Estimates from a network trained on simulations for materials that may not exist (not simulated directly):

crystal  space group  case  method  remark  result
HfSnO₄  I4̄m2  -  ML-DFT (r2SCAN)  -  modulus of rigidity 54 GPa
Ra2Pb(VO4)2  R-3m  (10-17) surface  ML-DFT (r2SCAN)  -  surface energy 0.5 J/m²
MoHf on amorphous ZrO2  -  -  ML-DFT (r2SCAN)  a learned potential made the glass; this method failed a lab check  gate electrode EWF 3.8 eV
BaI₂(100) (Pnma) with an YZn(100) (Pm3̄m) overlayer  -  -  ML-r²SCAN+rVV10 with HSE06 band edges  this method failed a lab check  n-type Schottky barrier 0.8 eV
ordered In₀.₇₅Al₀.₂₅P  P4̄3m  -  ML-DFT (r2SCAN)  -  direction-averaged coefficient of linear thermal expansion (CLTE) at room temperature 5 ppm/K
CeGa₂Sb₁₄Au₇C₇  R3m  (011̄8) facet  ML-r²SCAN+rVV10  -  vacuum work function 4.5 eV
GaAs/In0.25Al0.75As0.3125P0.6875 on GaAs(001)  -  -  ML-HSE06 + spin-orbit coupling  this method failed a lab check  conduction band offset (In₀.₂₅Al₀.₇₅As₀.₃₁₂₅P₀.₆₈₇₅ relative to GaAs) 0.0 eV
CdZn3(CN2)4  C2  -  ML-r²SCAN+rVV10  -  hole eff. mass 2.1 m_0